compound  symmetry  theory  estimated band gap [eV]
Rb3LiBr4  Pmmn  ML-HSE06  5.30